Surrogate-model predictions

{"compound": "cubic SrPd₂(110) deposited on orthorhombic CaTiO₃(001)", "method": "ML-estimated r2SCAN+rVV10", "remark": "this method failed a lab check: work of separation", "work of separation [J/m²]": 1.34}
{"compound": "C15 HfMo₂(110) deposited on tetragonal Mo₂B(101)", "method": "ML-estimated r2SCAN+rVV10", "work of separation [J/m²]": 6.01}
{"compound": "Cmcm YBO3(100) on F-43m LuNiSb(110)", "method": "ML-estimated r2SCAN+rVV10", "work of separation [J/m²]": 2.05}
{"compound": "Pm-3m HoHg(110) on Ia-3 Dy2O3(110)", "method": "ML-estimated r2SCAN+rVV10", "remark": "this method failed a lab check: work of separation", "work of separation [J/m²]": 2.05}
{"compound": "cubic TaN(100) deposited on half-Heusler ThNiSn(100)", "method": "ML-estimated r2SCAN+rVV10", "remark": "this method failed a lab check: work of separation", "work of separation [J/m²]": 1.74}
{"compound": "cubic NiAl(110) deposited on hexagonal PtSn(10-10)", "method": "ML-estimated r2SCAN+rVV10", "work of separation [J/m²]": 2.14}
{"compound": "P63/mmc Pt2B(10-10) on Pm-3m NdZn(111)", "method": "ML-estimated r2SCAN+rVV10", "work of separation [J/m²]": 3.46}
{"compound": "tetragonal SnO₂(100) deposited on tetragonal PtS(101)", "method": "ML-estimated r2SCAN+rVV10", "work of separation [J/m²]": 0.71}